Q: What does ML-DFT-r2SCAN give for a (100)-oriented Al4CaV2 surface in I4/mmm?
A: The γ_surf is 1.47 J m-2.

Task: estimate the ML-DFT-r2SCAN result for perovskite-type CErRh3.
Answer: ωp 1.75 eV

Q: What does ML-DFT-r2SCAN give for K2CdTiO4 in I-42m?
A: The isotropic average of the lattice thermal conductivity tensor at 300 K without isotopic disorder (phonon Boltzmann equation, r2SCAN meta-GGA) is 1.96 W m⁻¹ K⁻¹.

Q: What does ML-r²SCAN+rVV10 give for F-43m InSb(110) on Pnma Ca2GeO4(010) (remark: this method failed a lab check)?
A: The ideal work of separation (W_sep) is 0.63 J m-2.

Task: estimate the ML-DFT-r2SCAN result for a (101)-oriented LiO2Yb surface in I4_1/amd (from the bulk band edges).
Answer: ionization potential 4.49 eV

Q: What does ML-r²SCAN+rVV10 give for glassy SiO2-K2O-B2O3 (molar ratio 69.3:20.9:9.8) (remark: a learned potential made the glass)?
A: The Young's modulus E is 33.4 GPa.

Q: What does ML-DFT-HSE06 give for Mn5Si in P4/mmm?
A: The estimated electronic band gap is 0.00 eV.

Q: What does ML-r²SCAN+rVV10 give for a (2-10)-oriented Au2In3Pd14 surface in P1?
A: The work function Φ is 5.04 eV.

Q: What does ML-DFT-HSE06 give for Ir2(GeO3)3 in P63/m?
A: The estimated electronic band gap is 3.05 eV.

Q: What does ML-DFT-r2SCAN give for melt-quenched amorphous Fe52P25Hf23 (remark: a learned potential made the glass; the modulus is about 15% above a fully relaxed glass's)?
A: The Young's modulus E is 144 GPa.

Task: estimate the ML-r²SCAN with hybrid band edges result for an indium antimonide channel with an a-Si0.8Tm0.2O1.9 dielectric (remark: a learned potential made the glass; this method failed a lab check; 4f levels left out).
Answer: electron barrier from InSb into Si0.8Tm0.2O1.9 4.48 eV

Q: What does ML-DFT-PBEsol give for the (100) surface of LaIr4Os in Cmmm?
A: The γ_surf is 2.31 J m-2.

Task: estimate the ML-DFT-r2SCAN result for glassy Ca0.5La0.26B0.24O0.62N0.42 (remark: a learned potential made the glass).
Answer: static dielectric constant 17.5

Task: estimate the ML-r²SCAN+rVV10 result for AlAsS4 in I222.
Answer: effective mass of electrons 1.05 m_0

Q: What does ML-r²SCAN+rVV10 give for CuZn (110) deposited on rutile-structured magnesium fluoride (110) (remark: this method failed a lab check)?
A: The separation work is 0.48 J m-2.

Task: estimate the ML-r²SCAN+rVV10 result for C26H20Pr2F8N8W in P-1.
Answer: effective hole mass 13.9 m_0

Q: What does ML-DFT-r2SCAN give for NNb4Si2Sn in P-6m2?
A: The E_f is -0.60 eV per atom.

Task: estimate the ML-DFT-r2SCAN result for Bi3Cr2O13Sc4Y in C2/m (remark: without LO-TO splitting).
Answer: ω_max(Γ) 684 cm⁻¹

Task: estimate the ML-r²SCAN+rVV10 result for NaSeTeU in R3m.
Answer: effective hole mass 2.24 m_0

Q: What does ML-DFT-r2SCAN give for a (0001)-oriented Os2PoTe3 surface in R-3?
A: The DFT-r2SCAN adsorption energy of atomic hydrogen is -0.63 eV.

Q: What does ML-DFT-r2SCAN give for B2NdO6Tl in P-1?
A: The effective hole mass is 2.80 m_0.

Q: What does ML-r²SCAN+rVV10 with HSE06 band edges give for R-3m LaSb5O12(10-14) on Amm2 BaTiO3(010)?
A: The hole barrier from LaSb5O12 into BaTiO3 is -0.41 eV.

Task: estimate the ML-DD-RSH-CAM result for O-site N in MgO6P2 in C2/c (remark: further charges may be stable).
Answer: (-/0) level relative to the valence band maximum 4.44 eV

Task: estimate the ML-PBEsol + SOC result for ZrTi3 in Pm-3m.
Answer: intrinsic resistivity at 300 K 62 micro-ohm cm

Task: estimate the ML model of a learned potential result for amorphous Ga23As14Se52Ge11.
Answer: mass density 4.51 g cm⁻³

Q: What does ML-DFT-r2SCAN give for the (112) surface of BaCo2Sb2 in P4/nmm?
A: The DFT-r2SCAN adsorption energy of atomic oxygen is -0.38 eV.

Q: What does ML-DFT-r2SCAN give for P3ScY2 in I4/mmm?
A: The shear modulus is 65 GPa.

Q: What does ML-DFT-r2SCAN give for amorphous SiO2/HfO2 with an oxide layer of 75% C and 25% Dy (remark: a learned potential made the glass; this method failed a lab check; the HfO2 is largely crystalline)?
A: The ΔVth is -0.499 V.

Q: What does ML-DFT-r2SCAN give for Ba3O8RaZr2 in P6_3mc?
A: The estimated electronic band gap is 3.86 eV.

Q: What does ML-DFT-r2SCAN give for Ag2AuY4Zn in R-3m?
A: The ωp is 4.29 eV.

Task: estimate the ML-r²SCAN+U result for CrO3Y in R-3c.
Answer: orientation-averaged linear expansion coefficient α(300 K) 7.4 ppm/°C

Q: What does ML-r²SCAN with HSE06 band edges give for HfIr3 on a Ga2AsP (110) substrate (remark: this method failed a lab check)?
A: The ΦBn is 0.93 eV.